Surrogate-model predictions

Nb (110) grown on Sr<sub>2</sub>TiO<sub>4</sub> (001)
functional: ML-r2SCAN+rVV10
remark: this method failed a lab check: work of separation
work of separation (WoS): 1.57 J m⁻²

CoSi (100) grown on InAs (110)
functional: ML-r2SCAN+rVV10
remark: this method failed a lab check: work of separation
work of separation (WoS): 1.3 J m⁻²